Surrogate-model predictions

Within surrogate HSE06, the Cd_Si-Mg_Si complex in low quartz (SiO2) (remark: shallow levels aren't counted) is found to have a transition level above valence band (-1/-2) of 3.59 eV. Within estimated HSE06, a complex of Ca at a Ga site and Si substituting for Ga in monoclinic Ga2O3 (remark: shallow levels aren't counted) is found to have a transition level above valence band (+1/0) of 0.53 eV. Within ML-estimated HSE06, an extra, interstitial Cr atom paired with an extra, interstitial Na atom in InGaZnO4 (P2/m) (an ordered alloy) (remark: shallow levels aren't counted) is found to have a (+2/+1) level measured from the valence band maximum of 2.39 eV. One Hf atom in place of a host Sn atom immediately neighbouring the In-on-Sn substitution in rutile SnO2 (P42/mnm) was studied in estimated HSE06 (remark: shallow levels aren't counted), where its ε(0/-1) − E_V equals 0.75 eV. Zirconium substituting for germanium paired with a Co_i interstitial in quartz-type GeO2 was studied in ML-HSE06 (remark: shallow levels aren't counted), where its transition level above valence band (+1/-1) equals 4.93 eV. Within ML-estimated HSE06, substitutional Be on the Zr sublattice paired with the Zr vacancy in monoclinic ZrO2 (P21/c) (remark: shallow levels aren't counted) is found to have a location of ε(-1/-2) above the valence band edge of 1.66 eV. Within ML-predicted HSE06, As substituting for N directly beside one Si atom in place of a host N atom in wurtzite AlN (remark: shallow levels aren't counted) is found to have a 0/-1 level, VBM-referenced of 2.94 eV. The Ni interstitial immediately neighbouring the Ca_Hf substitutional defect in monoclinic HfO2 was studied in ML-HSE06 (remark: shallow levels aren't counted), where its transition level above valence band (-1/-2) equals 3.84 eV. Within ML-estimated HSE06, substitutional Te on the O site with one Sn atom in place of a host In atom as its nearest neighbour in bixbyite In2O3 (remark: shallow levels aren't counted) is found to have a (+3/+1) level measured from the valence band maximum of 0.91 eV. A complex of Ga replacing a Mo atom and a vacant Mo site in 2H-MoS2 (P63/mmc) was studied in ML-HSE06 (remark: shallow levels aren't counted), where its energy of the -2/-3 transition above the valence band top equals 0.87 eV. Within ML-estimated HSE06, a vacancy on the C sublattice in the first coordination shell of a single Fe interstitial in diamond (remark: shallow levels aren't counted) is found to have a transition level above valence band (0/-1) of 3.04 eV. N on S's site next to Zn on S's site in zinc-blende ZnS was studied in ML-estimated HSE06 (remark: shallow levels aren't counted), where its ε(+1/-1) above the valence band maximum equals 2.31 eV. Within estimated HSE06, Fe on Y's site next to Te on O's site in bixbyite Y2O3 (remark: shallow levels aren't counted) is found to have a thermodynamic +3/+2 level above the valence band of 0.85 eV. Within surrogate HSE06, a complex of substitutional C on the N sublattice and substitutional Sr on the Ga sublattice in wurtzite GaN (P63mc) (remark: shallow levels aren't counted) is found to have a transition level above valence band (0/-1) of 1.02 eV. Within estimated HSE06, the Lu_Al-Ti_Al complex in α-Al2O3 (remark: shallow levels aren't counted) is found to have a E(+1/0) − E_VBM of 4.11 eV. Within ML-estimated HSE06, a Si atom occupying a Cd site next to an extra, interstitial H atom in sphalerite-type CdTe (remark: shallow levels aren't counted) is found to have an energy of the +3/+1 transition above the valence band top of 0.48 eV. Within ML-predicted HSE06, P on C's site next to interstitial F in 3C-SiC (remark: shallow levels aren't counted) is found to have a transition level for +2/0 relative to the VBM of 0.28 eV. Within estimated HSE06, a complex of substitutional Si on the La sublattice and interstitial Ni in hexagonal La2O3 (remark: shallow levels aren't counted) is found to have a transition level above valence band (+3/+2) of 2.18 eV. Within ML-HSE06, the Li_i defect in the first coordination shell of Ga substituting for Ca in cubic CaF2 (remark: shallow levels aren't counted) is found to have a ε(+2/0) above the valence band maximum of 6.61 eV. Within surrogate HSE06, fluorine in place of one oxygen atom paired with a magnesium atom occupying a titanium site in rutile TiO2 (remark: shallow levels aren't counted) is found to have a (+1/-1) level measured from the valence band maximum of 0.46 eV. Within estimated HSE06, substitutional Si on the B site paired with a single F atom replacing N at nearest-neighbour distance in bulk hexagonal BN (remark: shallow levels aren't counted) is found to have a transition level above valence band (0/-1) of 4.07 eV. Within ML-predicted HSE06, the O interstitial adjacent to C substituting for Zr in ZrSiO4 (I41/amd) (remark: shallow levels aren't counted) is found to have a thermodynamic charge transition level (0/-2) from the valence band of 2.98 eV. Within surrogate HSE06, the first-neighbour pair formed by substitutional Y on the Hf site and the Sc-on-Hf substitution in HfZrO4 (Pc) (an ordered alloy) (remark: shallow levels aren't counted) is found to have a +1/0 level relative to the VBM of 0.56 eV. Within ML-predicted HSE06, F occupying one As site and the Re_Ga substitutional defect side by side in zinc-blende GaAs (remark: shallow levels aren't counted) is found to have a position of the +1/0 level above the VBM of 0.66 eV. Within surrogate HSE06, Cd on Zn's site next to Sb on Zn's site in B4 ZnO (remark: shallow levels aren't counted) is found to have a +2/+1 thermodynamic level (from VBM) of 1.7 eV. Within ML-predicted HSE06, C replacing a Si atom paired with an extra, interstitial H atom in hafnon, HfSiO4 (remark: shallow levels aren't counted) is found to have a +1/-1 charge-state transition energy above the VBM of 4.58 eV. A complex of indium on the magnesium site and a chlorine interstitial in rock-salt MgO was studied in estimated HSE06 (remark: shallow levels aren't counted), where its transition level above valence band (+2/+1) equals 2.66 eV. The nearest-neighbour configuration of the W-on-Zn substitution and Ta substituting for Zn in zinc-blende ZnSe was studied in estimated HSE06 (remark: shallow levels aren't counted), where its (+2/+1) level measured from the valence band maximum equals 1.15 eV. Within ML-predicted HSE06, Li on W's site next to Mo on W's site in bulk 2H-WS2 (remark: shallow levels aren't counted) is found to have a ε(0/-1) referenced to the valence band edge of 0.24 eV. Within ML-estimated HSE06, the first-neighbour pair formed by the F interstitial and the Fe-on-In substitution in zinc-blende InP (remark: shallow levels aren't counted) is found to have a transition level for -1/-2 relative to the VBM of 1.11 eV. The nearest-neighbour configuration of Cu on the Si sublattice and Al occupying one Si site in Si2N2O (Cmc21) was studied in estimated HSE06 (remark: shallow levels aren't counted), where its position of the 0/-1 level above the VBM equals 1.02 eV.